Formula & Symmetry & System & Theory & Remark & Ionization potential [eV] \\
\hline
KLiMgSiS4 & P2_1/m, monoclinic & (012) face & ML-r2SCAN+rVV10 & - & 5.16 \\
Ca9Y3Co4O24 & P1, triclinic & (100) face & ML-r2SCAN+U & - & 4.77 \\
Ca3(AsO4)2 & P-1 & (001) surface & ML-r2SCAN & - & 6.48 \\
HoAgO2 & R-3m, rhombohedral & (01-18) face & ML-r2SCAN & 4f levels left out & 4.99 \\
ZnCa3O4 & P21/m & (20-1) surface & ML-r2SCAN & - & 4.36 \\
Cs2Mg3S4 & Ibam & (001) surface & ML-r2SCAN & - & 3.17 \\
RbBr & F-43m, cubic & (110) face & ML-r2SCAN+rVV10 & - & 6.02 \\
famatinite In0.25Ga0.75As & - & (100) face & ML-r2SCAN+rVV10 & - & 5.16 \\
Li3SrOsN3 & R-3, rhombohedral & (10-10) face & ML-r2SCAN+rVV10 & - & 2.34 \\
BeTiN2 & P6_3mc, hexagonal & (10-10) face & ML-r2SCAN & - & 5.59 \\
Li2SbSi4Se2S2 & P-3m1, trigonal & (0001) face & ML-r2SCAN+rVV10 & - & 4.45 \\
C7H9N3O4 & P-1, triclinic & (010) face & ML-r2SCAN+rVV10 & - & 5.81 \\
PbMnAsO4 & P-1, triclinic & (102) face & ML-r2SCAN+rVV10 & - & 5.37 \\
Na2Mo2O7 & P-1 & (110) surface & ML-r2SCAN & - & 7.40 \\
MgZnNiIrTcO8 & P212121 & (120) surface & ML-r2SCAN & - & 5.37 \\
Na3Hg4SbS8 & P-43m & (100) surface & ML-r2SCAN+rVV10 & - & 5.55 \\